Provenance: each value below was estimated by a machine-learned model emulating the named method, and none was calculated or measured. Some random noise has been added.

Estimated r2SCAN predicts the minimum segregation energy (interface minus semiconductor interior, at the most favourable site) for hydrogen at an interstitial site at the a-Ca<sub>0.8</sub>Ge<sub>0.2</sub>O<sub>1.2</sub>/SiGe (001) interface (remark: an idealized interface; a learned potential made the glass) to be -1.0 eV.
Applied to H_{Ge}-Al_{Si} in zinc-blende Si0.5Ge0.5 (alloy in an ordered configuration), estimated HSE06 gives the binding energy (positive if they attract) (between neutral defects) as about 1.3 eV.
The estimated HSE06 value of the binding energy E$_b$ (positive = bound) for neutral pair from neutral constituents for the Ca-Ni pair ($\mathrm{Ca_{Si}}$–$\mathrm{Ni_{Zr}}$) in tetragonal ZrSiO$_4$ (#141) is 1.5 eV.
If estimated HSE06 is used for Li on Al's site next to interstitial Cl in theta-Al2O3 (C2/m), the resulting binding energy Eb for neutral defects (positive = bound) is about 4.08 eV.
Going by estimated r²SCAN+rVV10, the relaxed separation energy per unit area for the Nb (110)-on-SrO-ended SrTiO<sub>3</sub> (001) (cubic perovskite structure) interface carrying 3.3 atoms of carbon per square nanometre (remark: this method failed a lab check: a work of adhesion's change between two substrates) should be about 1.18 J/m².
For the gallium-on-Si substitution located at the Si (110)/HfN (rock salt) boundary (remark: an idealized interface), we find the estimated r2SCAN segregation energy (best interface site versus semiconductor bulk, negative values favour pile-up) to be -0.23 eV.
At the estimated HSE06 level, the sequential binding energy (energy with which the preformed neutral cluster holds one further neutral interstitial) for chlorine at an interstitial site attached to the S2V cluster in diamond-cubic Ge (No. 227) is 2.98 eV.
Within the estimated r2SCAN approximation, the work of separation (relaxed, with the impurity staying on whichever surface gives the lower energy) for Re (0001) deposited over oxygen at 3/4 monolayer coverage on Hf-ended SrHfO<sub>3</sub> (010) (orthorhombic perovskite structure) (remark: not checked against measurements) takes the value about 0.7 J/m².
For a substitutional arsenic atom at the buried interface of PtSn<sub>2</sub> (relaxed from COD 1539835)-covered Si (001) (remark: an idealized interface), the segregation energy (final minus initial energy as the dopant leaves the semiconductor interior for the best interface site) at the estimated r2SCAN level of theory is -0.9 eV.
Our estimated r2SCAN estimate of the segregation energy (dopant energy at the best interface site minus that inside the semiconductor) for the N_i defect at the junction of Ru and Ge (111) (remark: an idealized interface) is -2.00 eV.
For Co on Ge's site next to N on Si's site in zinc-blende SiGe (F-43m, an ordered alloy), estimated HSE06 gives the binding energy E$_b$ (positive if bound) for neutral pair from neutral constituents as 1.6 eV.
The predicted association energy (neutral pair from neutral constituents, > 0 is attractive) for a nearest-neighbor Sc_{i}–Se_{Si} pair in zinc-blende SiGe (ordered alloy), using estimated HSE06, is 0.9 eV.
The entry for one molybdenum atom in an interstitial position at the buried interface of TaGe<sub>2</sub>-covered Si (110) (remark: an idealized interface) records the estimated r2SCAN segregation energy (energy change on moving the dopant from inside the semiconductor to its most stable interface site) as about -2.7 eV.
In the estimated HSE06 description of a pair made of substitutional Re and the Pd interstitial in diamond-cubic germanium, the complex binding energy (neutral pair from neutral constituents, energy cost of separating the pair) is 1.37 eV.
Q: What is the estimated r2SCAN interfacial segregation energy (energy at the preferred interface site, taking the semiconductor interior as zero) for an interface between Ni<sub>2</sub>Ga<sub>3</sub> and Ge (001) containing interstitial nitrogen (remark: an idealized interface)? A: -1.7 eV.
At the estimated HSE06 level, the binding energy of the complex for neutral defects (> 0 is attractive) for a substitutional arsenic dopant paired with a chlorine interstitial in diamond-cubic Ge (#227) is about 0.8 eV.
Turning to Ge on Ga's site next to H on O's site in β-Ga2O3 (C2/m), the estimated HSE06 pair binding energy (neutral defects, energy released on pairing) amounts to 1.12 eV.
